Estimated by a model fitted to DFT

[ML-HSE06] wurtzite GaN, 1NN complex of an extra Li atom between lattice sites with the F interstitial (remark: shallow levels aren't counted): +2/0 charge-state transition energy above the VBM = 0.28 eV
[ML-HSE06] monoclinic HfO2 in P21/c, Fe_Hf-Ti_Hf pair (remark: shallow levels aren't counted): transition level above valence band (0/-1) = 1.14 eV
[ML-estimated HSE06] 4H-SiC, complex of a B atom occupying a Si site and a Sn_C substitution: charge-conserving binding energy for B_Si(-1) + Sn_C(+1) → B_Si–Sn_C(0) = 2.24 eV
[ML-estimated HSE06] bixbyite In2O3 in Ia-3, As_In-Fe_In pair (remark: shallow levels aren't counted): (+2/+1) level measured from the valence band maximum = 1.75 eV
[ML-predicted HSE06] β-Si3N4 in P63/m, Be on the Si sublattice in the first coordination shell of the Na_Si substitutional defect: binding energy associated with Be_Si(0) + Na_Si(0) → Be_Si–Na_Si(0) = 2.08 eV
[ML-estimated HSE06] rutile GeO2, Cr_i-Li_i pair (remark: shallow levels aren't counted): +2/+1 level relative to the VBM = 2.77 eV
[ML-predicted HSE06] monoclinic ZrO2, C on the O sublattice directly beside the Zr monovacancy: binding energy for E_F pinned at the host's own trapped hole's level = 2.64 eV
[ML-estimated HSE06] beta-Ga2O3 in C2/m, Mg replacing a Ga atom next to a P_Ga substitution: binding energy when E_F lies at the host's own trapped hole's level = 0.29 eV
[surrogate HSE06] w-AlN, complex of Ga at an Al site and substitutional Sr on the Al sublattice: E_B (neutral) = 0.07 eV
[ML-estimated HSE06] Hf0.5Zr0.5O2 in hafnia's polar orthorhombic form, with Hf and Zr in alternate (001) planes, As_O substitution paired with a gallium atom occupying a zirconium site: association energy for As_O(+1) + Ga_Zr(-1) → As_O–Ga_Zr(0) = 1.31 eV
[ML-HSE06] α-quartz SiO2, V_Si vacancy beside an Al_Si substitution: binding energy with the Fermi level at the conduction band's bottom = -2.17 eV
[ML-predicted HSE06] diamond cubic Si, Be at a Si site next to substitutional Pt on the Si sublattice (remark: shallow levels aren't counted): ε(0/-1) − E_V = 0.75 eV
[ML-predicted HSE06] wurtzite ZnO, selenium substituting for oxygen beside an Ag_Zn substitution: complex binding energy for total charge -1 = 0.2 eV
[estimated HSE06] α-Al2O3, single Si atom replacing Al next to the Li_Al substitutional defect: binding energy for E_F pinned at mid-gap = 1.14 eV
[estimated HSE06] Ge, +3 state of Cr atom at an interstitial site, diamond-cubic: migration barrier = 0.97 eV
[estimated HSE06] HfSiO4 in I41/amd, diffusing Ar interstitials with charge 0, zircon-type: migration barrier = 0.14 eV